Estimates for ideal, clean interfaces

ML-predicted r²SCAN+rVV10 gives pyrite-type PdAs2 (100) with a cubic TiN (100) overlayer a work of separation (WoS) of 1.59 J m-2.

ML-predicted r²SCAN+rVV10 gives Pm-3m ZrRu(110) on I4/mcm Ta2Si(211) a work of separation (WoS) of 4.23 J m-2.

ML-predicted r²SCAN+rVV10 gives TiSi2 (010) [Fddd] with an orthorhombic TiGe2 (111) overlayer a work of separation (WoS) of 2.76 J m-2.

ML-predicted r²SCAN+rVV10 gives Pm-3n Nb3Sn(100) on Cmc21 Rb2S3(010) (remark: this method failed a lab check: work of separation) a work of separation (WoS) of 2.86 J m-2.